Estimates, from a fitted model

# ML-estimated fundamental band gap [eV]; ML-estimated total thermal conductivity [W/(m K)]; ML-estimated modulus of compression [GPa]
potassium aluminum telluride (KAlTe₂) is 2.7 1.21 20
CdKC₃Se₃N₃ is 3.7 1.34 11
Ba₁₀P₂Sn₃N₁₄ is 1.6 1.83 74
Cu₂BaGeTe₄ is 0.9 1.04 36
C2 Rb₂Ga₁.₈₈In₀.₁₂Ce₃O₁₀ is 3.2 2.68 90
P₂Tl₄S₁₁ is 2.3 0.76 19
Pm-3m CrTaPb₂O₆ is 2.2 2.25 160
Na₄GeBi₆S₁₂ is 1.4 0.58 34